formula, space group, system, functional, surface energy [J/m2]
magnesium selenite(010), Immm, -, ML-r2SCAN+rVV10, 0.52
Y2ZnHfTe6(100), P21/c, -, ML-r2SCAN+rVV10, 0.42
NbOAs, P21/c, (11-1) surface, ML-r2SCAN+rVV10, 1.06
K4Ac3ScTe8(021), C2221, -, ML-r2SCAN+rVV10, 0.47